HgZn2O2S [Cmc2_1] was studied in ML-r²SCAN+rVV10 shifted to the HSE06 gap, where its direct absorption at 589 nm equals 6.2 per μm.

Within ML-r²SCAN+rVV10 shifted to the HSE06 gap, Ca4SnSe5 (calcium tin selenide) [I4] is found to have a direct absorption at 589 nm of 0.0 per μm.

Within ML-r²SCAN+U shifted to the HSE06 gap, ZnHg2W5O14 [C2] is found to have a direct absorption at 589 nm of 6.5 per μm.

C16H18I2N4 [R3] was studied in ML-r²SCAN+rVV10 shifted to the HSE06 gap, where its direct absorption at 589 nm equals 0.0 per μm.